Estimates, from a fitted model

# ML-estimated longitudinal sound velocity [mm/μs]; ML-estimated formation enthalpy [eV per atom]
YTlS2: 3.86, -1.7
Zr0.7Ce0.3O2: 6.6, -3.7
HfInIr: 4.02, -0.74
Al5Gd5I6O30: 5.1, -2.3
Ti2CSe: 7.1, -1.2
ZrFeV: 5.3, -0.20
LuSbO4: 5.5, -2.7
Ni4Sn4.12Sb7.88: 4.13, -0.24